About these data: all values are estimated by a machine-learned model of the named method and are neither calculated nor measured. Some random noise has been added.

Modelling a defect pair in SiGe, ordered as zinc blende (the real alloy is random) with Li at a site normally held by Si next to the P-on-Si substitution with ML-estimated HSE06, one finds that the pair dissociation energy (energy needed to split the neutral pair into isolated neutral defects) is about 1.46 eV.
Modelling interstitial Nb sitting between the EuSi2 film and the Si(110) surface (remark: an idealized interface) with ML-estimated r2SCAN, one finds that the dopant segregation energy (best interface site relative to the semiconductor interior, negative if the interface is preferred) is -3.49 eV.
The binding energy (drop in energy from two distant neutral defects to one neutral pair) for one Bi atom in place of a host Ge atom immediately neighbouring substitutional C on the Ge site in Ge (Fd-3m), according to ML-estimated HSE06, is 0.65 eV.
If ML-estimated r2SCAN+rVV10 is used for a film of Mg(0001) on V-ended A15-type V3Si(001) with B at a dose of 9.2e14 cm^-2 at the interface (remark: this method has passed no lab check, and failed one on pairs that react), the resulting separation energy per unit area (after relaxation, impurity kept on the side that minimizes the energy) is 2.22 J/m2.
As for an interface between ScCu2Ga (relaxed from COD 1524876) and Ge(001) containing the Se-on-Ge substitution (remark: an idealized interface), the minimum segregation energy (interface minus semiconductor interior, at the most favourable site) with ML-estimated r2SCAN comes out at -2.92 eV.
Note on substitutional Bi on the Sb site as a nearest neighbour of O at a site normally held by Sb in zinc-blende GaSb: binding energy (cost of moving the two defects far apart, all species neutral) with ML-estimated HSE06 is about 0.42 eV.
If you need the pairwise binding energy for wurtzite ZnO containing a vacant O site and the Bi_O substitutional defect as nearest neighbours (remark: all defects neutral), ML-estimated HSE06 gives 1.50 eV.
